A fitted model's guesses for known or invented materials.

With ML-HSE06, we obtain for Br on S's site in Nb2PS10 [P21212] (remark: further charges may be stable) a (1+/0) thermodynamic transition level above the valence band edge of 0.7 eV.
Calculations on the arsenic self-interstitial (Asᵢ) in As₃B₆Cs₄Zn [P4̄] with ML-DD-RSH-CAM (remark: further charges may be stable) yield a (1+/0) thermodynamic transition level above the valence band edge of 1.0 eV.
Calculations on Cr on the Ga site in cubic Ga<sub>4</sub>Sb<sub>3</sub>As [P-43m, No. 215] with ML-r²SCAN+rVV10 with HSE06 band edges (remark: further charges may be stable) yield a (1+/0) thermodynamic transition level above the valence band edge of 0.0 eV.
Calculations on a native C interstitial in tetragonal C<sub>16</sub>H<sub>16</sub> [P-4n2, No. 118] with ML-DD-RSH-CAM (remark: further charges may be stable) yield a (1+/0) thermodynamic transition level above the valence band edge of 2.8 eV.